# ML estimates

Calculations on the (100) surface of HgZn7S8 (space group F-43m) with ML-r²SCAN yield a predicted gap at face of 2.04 eV.
Calculations on Tl$_3$Ba$_7$Cs$_7$P$_8$S$_{32}$ (100) (space group P2$_1$) with ML-r2SCAN+rVV10 yield a predicted gap at face of 2.29 eV.
Calculations on Bi$_2$Ca$_2$Se$_5$ (10$\bar{1}$3) (space group P$\bar{3}$m1) with ML-r2SCAN+rVV10 yield a predicted gap at face of 1.21 eV.
With ML-r2SCAN+U, we obtain for CeLaO$_2$Cl$_2$ (001) (space group P4mm) a predicted gap at face of 1.07 eV.
With ML-r²SCAN, we obtain for the (001) surface of CdAu2O4 (space group Fddd) a predicted gap at face of 0.95 eV.
Calculations on ScGd$_3$O$_6$ (21$\bar{3}$1) (space group R$\bar{3}$) with ML-r²SCAN yield a predicted gap at face of 2.81 eV.
Calculations on the (001) surface of Na3Sr2NbN4 (space group C2/c) with ML-r²SCAN yield a predicted gap at face of 1.19 eV.
Calculations on GeSe$_2$ (001) (space group P2$_1$2$_1$2$_1$) with ML-r²SCAN yield a predicted gap at face of 1.65 eV.
Calculations on BiYO$_3$ (001) (space group Pnma) with ML-r²SCAN yield a predicted gap at face of 2.83 eV.
With ML-r²SCAN, we obtain for Zn$_4$Ra$_4$AsP$_3$BrCl$_3$ (100) (space group P2$_1$/c) a predicted gap at face of 1.32 eV.
With ML-r2SCAN+rVV10, we obtain for Nb$_2$SmK$_3$S$_8$ (11$\bar{1}$) (space group C2/c) (remark: 4f levels left out) a predicted gap at face of 2.10 eV.
With ML-r²SCAN, we obtain for ZnSc$_2$SeP$_2$ (110) (space group Cmc2$_1$) a predicted gap at face of 1.01 eV.
With ML-r²SCAN, we obtain for Li$_2$O$_2$ (100) (space group C2/m) a predicted gap at face of 3.01 eV.
Calculations on ErLiS$_2$ (0001) (space group R$\bar{3}$m) with ML-r²SCAN (remark: 4f levels left out) yield a predicted gap at face of 2.45 eV.
Calculations on GaScMg$_3$BaO$_7$ (11$\bar{2}$0) (space group P6$_3$mc) with ML-r²SCAN yield a predicted gap at face of 3.41 eV.
Calculations on β-MgSO$_4$ (110) with ML-r2SCAN+U yield a predicted gap at face of 5.67 eV.